Values estimated by a neural network for real and hypothetical materials

* Cu2Rh3Ir3B4 (P2/m): ML-r²SCAN root mean square (RMS) electron velocity on the Fermi surface 5.0 ×10⁵ m/s
* Ni5Ir2Ga (No. 3): ML-r²SCAN root mean square (RMS) electron velocity on the Fermi surface 2.2 ×10⁵ m/s
* Cu2Bi (No. 12): ML-r²SCAN root mean square (RMS) electron velocity on the Fermi surface 8 ×10⁵ m/s
* Sc8Ni5Ga3 (Pm-3m): ML-r²SCAN root mean square (RMS) electron velocity on the Fermi surface 4.2 ×10⁵ m/s
* Mn2Cu4InSn (No. 166): ML-r²SCAN root mean square (RMS) electron velocity on the Fermi surface 9 ×10⁵ m/s
* Sc4PdN2Al (No. 166): ML-r²SCAN root mean square (RMS) electron velocity on the Fermi surface 4.0 ×10⁵ m/s
* La16Al4Ag9Pd2 (No. 160): ML-r²SCAN root mean square (RMS) electron velocity on the Fermi surface 1.8 ×10⁵ m/s
* Ti3SnN2 (No. 194): ML-r²SCAN root mean square (RMS) electron velocity on the Fermi surface 3.3 ×10⁵ m/s
* CaPdGa3 (No. 107): ML-r²SCAN root mean square (RMS) electron velocity on the Fermi surface 9 ×10⁵ m/s
* Pr2Pt3Co3 (Pmmm): ML-r2SCAN+rVV10 root mean square (RMS) electron velocity on the Fermi surface 3.9 ×10⁵ m/s
* La3Sn (No. 223): ML-r²SCAN root mean square (RMS) electron velocity on the Fermi surface 3.5 ×10⁵ m/s
* BaYAuIn (No. 99): ML-r²SCAN root mean square (RMS) electron velocity on the Fermi surface 5.1 ×10⁵ m/s
* MnNb3Cr8 (No. 156): ML-r²SCAN root mean square (RMS) electron velocity on the Fermi surface 1.8 ×10⁵ m/s
* V6ZnSn (No. 8): ML-r²SCAN root mean square (RMS) electron velocity on the Fermi surface 1.5 ×10⁵ m/s
* Y2PrCuAl3Ge2 (No. 38): ML-r²SCAN root mean square (RMS) electron velocity on the Fermi surface 4.5 ×10⁵ m/s
* Y2IrNi3Ga4 (No. 115): ML-r²SCAN root mean square (RMS) electron velocity on the Fermi surface 4.6 ×10⁵ m/s
* SrY2 (Imma): ML-r²SCAN root mean square (RMS) electron velocity on the Fermi surface 2.2 ×10⁵ m/s
* Sr2Ni2Si (No. 166): ML-r2SCAN+rVV10 root mean square (RMS) electron velocity on the Fermi surface 5.7 ×10⁵ m/s
* MgY3Ru (No. 11): ML-r²SCAN root mean square (RMS) electron velocity on the Fermi surface 2.6 ×10⁵ m/s
* LaV2Sb (No. 119): ML-r²SCAN root mean square (RMS) electron velocity on the Fermi surface 2.1 ×10⁵ m/s
* Sc3MoN4 (No. 221): ML-r²SCAN root mean square (RMS) electron velocity on the Fermi surface 5.0 ×10⁵ m/s
* Ca2NiRh4As3 (P-4m2): ML-r²SCAN root mean square (RMS) electron velocity on the Fermi surface 3.1 ×10⁵ m/s
* Sr2RhSi3 (No. 191): ML-r²SCAN root mean square (RMS) electron velocity on the Fermi surface 5.1 ×10⁵ m/s
* Ca3Co7Ga4 (No. 12): ML-r²SCAN root mean square (RMS) electron velocity on the Fermi surface 3.6 ×10⁵ m/s